ML estimates for known or invented materials.

We ran ML-r2SCAN+rVV10 with HSE06 band edges on MgAl$_{2}$O$_{4}$(100)/BAs(110) and found that its ΔE$_{v}$ (film relative to the substrate) is -4.5 eV.

When BaAgSb(0001)/cubic CuI(110), lattice match 2 is calculated with ML-r2SCAN+rVV10 with HSE06 band edges, the ΔE$_{v}$ (film relative to the substrate) is 2.2 eV.

We ran ML-r2SCAN+rVV10 with HSE06 band edges on ZnSiN$_{2}$(010)/Ca$_{2}$SnO$_{4}$(111) and found that its ΔE$_{v}$ (film relative to the substrate) is 1.1 eV.

We ran ML-r2SCAN+rVV10 with HSE06 band edges on Pnnm RuP2(001) on Fm-3m NaCl(100) and found that its ΔE$_{v}$ (film relative to the substrate) is 3.2 eV.

When LiCl(100)/Ba$_{2}$HfS$_{4}$(001), lattice match 2 is calculated with ML-r2SCAN+rVV10 with HSE06 band edges, the ΔE$_{v}$ (film relative to the substrate) is -2.4 eV.

We ran ML-r2SCAN+rVV10 with HSE06 band edges on monoclinic BiVO$_{4}$(010)/BeO(0001)A and found that its ΔE$_{v}$ (film relative to the substrate) is 1.3 eV.

When t-HfO$_{2}$(001)/Na$_{2}$Se(110) is calculated with ML-r2SCAN+rVV10 with HSE06 band edges, the ΔE$_{v}$ (film relative to the substrate) is -2.3 eV.

When CaF$_{2}$(110)/Ba$_{2}$ZnN$_{2}$(001), lattice match 3 is calculated with ML-r2SCAN+rVV10 with HSE06 band edges, the ΔE$_{v}$ (film relative to the substrate) is -6.2 eV.

When SrMg$_{2}$Bi$_{2}$(10$\bar{1}$1)/La$_{4}$O$_{4}$Se$_{3}$(110) is calculated with ML-r2SCAN+rVV10 with HSE06 band edges, the ΔE$_{v}$ (film relative to the substrate) is 2.0 eV.

We ran ML-r2SCAN+rVV10 with HSE06 band edges on Rb$_{2}$PtS$_{2}$(001)/BAs(110) and found that its ΔE$_{v}$ (film relative to the substrate) is 0.4 eV.

We ran ML-r2SCAN+rVV10 with HSE06 band edges on P63/mmc Sc2O2S(0001) on R3m MoS2(0001), fit 2 and found that its ΔE$_{v}$ (film relative to the substrate) is -0.2 eV.

When InGaP$_{2}$(112) [zincblende (110)]/Sr$_{2}$Ta$_{2}$O$_{7}$(010) is calculated with ML-r2SCAN+rVV10 with HSE06 band edges, the ΔE$_{v}$ (film relative to the substrate) is 3.5 eV.

We ran ML-r2SCAN+rVV10 with HSE06 band edges on InN(11$\bar{2}$0)/zinc-blende BN(110) and found that its ΔE$_{v}$ (film relative to the substrate) is 0.6 eV.

We ran ML-r2SCAN+rVV10 with HSE06 band edges on Fd-3m Si(110) on I4/mmm Ba2ZrS4(001) and found that its ΔE$_{v}$ (film relative to the substrate) is 1.6 eV.

We ran ML-r2SCAN+rVV10 with HSE06 band edges on Cu$_{2}$ZnGeSe$_{4}$(001)/InP(110), lattice match 3 and found that its ΔE$_{v}$ (film relative to the substrate) is 0.5 eV.

When HfSe$_{2}$(0001)/monoclinic HfO$_{2}$(111) is calculated with ML-r2SCAN+rVV10 with HSE06 band edges, the ΔE$_{v}$ (film relative to the substrate) is 1.8 eV.

When LiCl(100)/AgYTe$_{2}$(100), lattice match 2 is calculated with ML-r2SCAN+rVV10 with HSE06 band edges, the ΔE$_{v}$ (film relative to the substrate) is -2.1 eV.

We ran ML-r2SCAN+rVV10 with HSE06 band edges on R-3m NaRhO2(0001) on Pnma Sb2Se3(100) and found that its ΔE$_{v}$ (film relative to the substrate) is 0.2 eV.

When P-3m1 Nd2O3(01-11) on P42/nmc ZrO2(100) is calculated with ML-r2SCAN+rVV10 with HSE06 band edges (remark: 4f levels left out), the ΔE$_{v}$ (film relative to the substrate) is 0.6 eV.

When F-43m CdS(100) on P21/c As2Se3(010) is calculated with ML-r2SCAN+rVV10 with HSE06 band edges, the ΔE$_{v}$ (film relative to the substrate) is -0.2 eV.

We ran ML-r2SCAN+rVV10 with HSE06 band edges on PbClF(001)/rhombohedral Al$_{2}$O$_{3}$(0001) and found that its ΔE$_{v}$ (film relative to the substrate) is -0.8 eV.

We ran ML-r2SCAN+rVV10 with HSE06 band edges on I4/mcm BaTe2(101) on P4/ncc Sr3SiO5(101) and found that its ΔE$_{v}$ (film relative to the substrate) is 2.3 eV.

We ran ML-r2SCAN+rVV10 with HSE06 band edges on RbYS$_{2}$(10$\bar{1}$4)/GaP(100) and found that its ΔE$_{v}$ (film relative to the substrate) is -1.4 eV.

We ran ML-r2SCAN+rVV10 with HSE06 band edges on CuScS$_{2}$(11$\bar{2}$0)/trigonal SiO$_{2}$(10$\bar{1}$0) and found that its ΔE$_{v}$ (film relative to the substrate) is 3.7 eV.

When BaHI(001)/InAs(100) is calculated with ML-r2SCAN+rVV10 with HSE06 band edges, the ΔE$_{v}$ (film relative to the substrate) is -1.4 eV.

We ran ML-r2SCAN+rVV10 with HSE06 band edges on PdSe(110)/Si(111), lattice match 2 and found that its ΔE$_{v}$ (film relative to the substrate) is -0.2 eV.

When I-42m Cu2CdSiTe4(001) on I-42d CuGaS2(110) is calculated with ML-r2SCAN+rVV10 with HSE06 band edges, the ΔE$_{v}$ (film relative to the substrate) is 0.8 eV.

When InGaO$_{3}$(10$\bar{1}$2)/MoO$_{3}$(100) is calculated with ML-r2SCAN+rVV10 with HSE06 band edges, the ΔE$_{v}$ (film relative to the substrate) is 1.1 eV.

When BiOI(001)/AlGaN$_{2}$(010) [wurtzite (10-10)] is calculated with ML-r2SCAN+rVV10 with HSE06 band edges, the ΔE$_{v}$ (film relative to the substrate) is -0.5 eV.

When SrTiO$_{3}$(100)/Rh$_{2}$S$_{3}$(100) is calculated with ML-r2SCAN+rVV10 with HSE06 band edges, the ΔE$_{v}$ (film relative to the substrate) is -1.7 eV.

We ran ML-r2SCAN+rVV10 with HSE06 band edges on Cs$_{2}$PtC$_{2}$(10$\bar{1}$0)/RbAgO(100), lattice match 4 and found that its ΔE$_{v}$ (film relative to the substrate) is 1.8 eV.

When Gd$_{2}$O$_{3}$(110)/Ge$_{2}$Sb$_{2}$Te$_{5}$(0001) is calculated with ML-r2SCAN+rVV10 with HSE06 band edges (remark: 4f levels left out), the ΔE$_{v}$ (film relative to the substrate) is -1.7 eV.